Estimated by a model fitted to DFT

## interface between La (001) and ThO$_{2}$ (110) (fluorite type)
surrogate r2SCAN+rVV10 results
remark: this method failed a lab check: a work of adhesion's change between two substrates
separation work: 1.5 J/m^2

## Pnma SrY2O4(100) on C2/m Zn2V2O7(110)
surrogate r2SCAN+rVV10 results
ideal work of separation (W$_{sep}$): 0.93 J/m^2

## VTc (110) with a CoSi$_{2}$ (110) overlayer
surrogate r2SCAN+rVV10 results
ideal work of separation (W$_{sep}$): 4.82 J/m^2

## RbNdO$_{2}$ (10$\bar{1}$4) with a NdGa$_{2}$ (0001) overlayer
surrogate r2SCAN+rVV10 results
remark: this method failed a lab check: work of separation
ideal work of separation (W$_{sep}$): 1.01 J/m^2